Values estimated by a neural network

We ran ML-r2SCAN+SOC on AlGdAg$_2$O$_4$ [No. 82] and found that its spin-splitting energy ΔE (VB) is 22.47 meV. We ran ML-r2SCAN+SOC on NaAcC$_2$N$_4$ [No. 11] and found that its spin-splitting energy ΔE (VB) is 0.00 meV. We ran ML-r2SCAN+SOC on Sr3SnTeSe3S [Pmm2] and found that its spin-splitting energy ΔE (VB) is 0.00 meV. We ran ML-r2SCAN+SOC on TlRb$_3$Br$_6$ [No. 14] and found that its spin-splitting energy ΔE (VB) is 0.00 meV. When Li2Sr2CeSe5 [C2/m] is calculated with ML-r2SCAN+SOC, the spin-splitting energy ΔE (VB) is 0.00 meV. When AlGaSb$_2$ [No. 115] is calculated with ML-r2SCAN+SOC, the spin-splitting energy ΔE (VB) is 0.00 meV. When IrMgNaH$_6$ [No. 216] is calculated with ML-r2SCAN+SOC, the spin-splitting energy ΔE (VB) is 27.32 meV. We ran ML-r2SCAN+SOC on HgZn6O7 [P63] and found that its spin-splitting energy ΔE (VB) is 0.39 meV. We ran ML-r2SCAN+SOC on Cd$_4$SiBr$_4$ [No. 12] and found that its spin-splitting energy ΔE (VB) is 0.00 meV. When ScLiRb$_2$Br$_6$ [No. 225] is calculated with ML-r2SCAN+SOC, the spin-splitting energy ΔE (VB) is 0.00 meV. When AlLiO$_2$ [No. 14] is calculated with ML-r2SCAN+SOC, the spin-splitting energy ΔE (VB) is 0.00 meV. We ran ML-r2SCAN+SOC on ZrMgO$_3$ [No. 167] and found that its spin-splitting energy ΔE (VB) is 0.00 meV. When Cs$_{10}$V$_5$Te$_5$Au$_4$Se$_6$ [No. 62] is calculated with ML-r2SCAN+SOC, the spin-splitting energy ΔE (VB) is 0.00 meV. When GaInZnTe$_4$ [No. 82] is calculated with ML-r2SCAN+SOC, the spin-splitting energy ΔE (VB) is 0.00 meV. When Al$_2$BeTe$_4$ [No. 121] is calculated with ML-r2SCAN+SOC, the spin-splitting energy ΔE (VB) is 0.07 meV. When HfMo2O8 [C2/m] is calculated with ML-r2SCAN+SOC, the spin-splitting energy ΔE (VB) is 0.00 meV. When Ag$_2$CeSr$_2$Se$_5$ [No. 12] is calculated with ML-r2SCAN+SOC, the spin-splitting energy ΔE (VB) is 0.00 meV. When CsNa3H12Pb2S12 [C2] is calculated with ML-r2SCAN+SOC, the spin-splitting energy ΔE (VB) is 2.69 meV. We ran ML-r2SCAN+SOC on SrLi$_2$AsH [No. 63] and found that its spin-splitting energy ΔE (VB) is 0.00 meV. We ran ML-r2SCAN+SOC on La$_3$PSe$_6$ [No. 36] and found that its spin-splitting energy ΔE (VB) is 1.87 meV. We ran ML-r2SCAN+SOC on Li$_9$B$_{19}$P$_3$H$_{15}$Cl$_6$O$_{23}$ [No. 11] and found that its spin-splitting energy ΔE (VB) is 0.00 meV. When Ag$_4$V$_2$BaAs$_2$SeO$_{16}$ [No. 12] is calculated with ML-r2SCAN+SOC, the spin-splitting energy ΔE (VB) is 0.00 meV. We ran ML-r2SCAN+SOC on Sc$_3$PdAg$_3$O$_8$ [No. 12] and found that its spin-splitting energy ΔE (VB) is 0.00 meV. When C$_9$H$_9$ClLiN$_5$ [No. 2] is calculated with ML-r2SCAN+SOC, the spin-splitting energy ΔE (VB) is 0.00 meV. We ran ML-r2SCAN+SOC on GeSeO [No. 65] and found that its spin-splitting energy ΔE (VB) is 0.00 meV. We ran ML-r2SCAN+SOC on GaNa$_2$RbO$_3$ [No. 62] and found that its spin-splitting energy ΔE (VB) is 0.00 meV. When Mo$_4$H$_{12}$N$_{10}$O$_8$ [No. 2] is calculated with ML-r2SCAN+SOC, the spin-splitting energy ΔE (VB) is 0.00 meV. When GaIn$_7$Sb$_8$ [No. 216] is calculated with ML-r2SCAN+SOC, the spin-splitting energy ΔE (VB) is 0.04 meV. When C$_{16}$H$_{10}$O$_{10}$Ca$_2$ [No. 2] is calculated with ML-r2SCAN+SOC, the spin-splitting energy ΔE (VB) is 0.00 meV. When MgLa$_2$O$_4$ [No. 139] is calculated with ML-r2SCAN+SOC, the spin-splitting energy ΔE (VB) is 0.00 meV. When Pb$_2$Ag$_3$Mg$_2$NaBr$_{12}$ [No. 146] is calculated with ML-r2SCAN+SOC, the spin-splitting energy ΔE (VB) is 25.48 meV. When Na$_5$NbC$_8$O$_8$ [No. 82] is calculated with ML-r2SCAN+SOC, the spin-splitting energy ΔE (VB) is 0.06 meV.